ML-r2SCAN+rVV10 predicts that Pd2Fe5Ge3Sb5O30 (P312) has a density ρ of 5.91 g cm⁻³.